CuGa2NbC4 (space group No. 6); ML-DFT-r2SCAN; J_s 0.015 T
NaCaSn3GeAs4 (space group No. 6); ML-r2SCAN+rVV10; reflectivity (550 nm) 45.7 %
Co4CuAl5 (space group No. 83); ML-DFT-r2SCAN; elastic modulus (E) 269 GPa
NbHSe2 (space group No. 160); ML-r2SCAN+rVV10 shifted to the HSE06 gap; ordinary-ray index of refraction at a wavelength of 589 nm 3.92
SrPd3Ni (space group No. 31); ML-r2SCAN+rVV10; DOS at the Fermi level 0.522 per eV per atom
VFe4Co3Cu2Si4 (space group No. 115); ML-DFT-r2SCAN; lowest Drude plasma frequency 2.26 eV
La3Mg7Zn4 (space group No. 12); ML-DFT-r2SCAN; ε″ (interband, 5 eV) 4.91
Ho4IrIn (space group F-43m); ML-DFT-r2SCAN; rms Fermi velocity ⟨v_F²⟩^(1/2) 1.88 ×10⁵ m/s
Mg2SiSnSb2P2 (space group I-4); ML-DFT-r2SCAN; piezoelectric coefficient d_33 maximized over crystal orientation 1.9 pC/N
Ca4AsTe3 (space group No. 194); ML-r2SCAN+rVV10; elastic modulus (E) 59 GPa
RhGa2Pt3 (space group No. 123); ML-DFT-r2SCAN; elastic stiffness constant C13 187 GPa
Na3YCl6 (space group No. 14); ML-DFT-r2SCAN; constant-volume specific heat (Cv, 298 K) 0.639 J/(g K)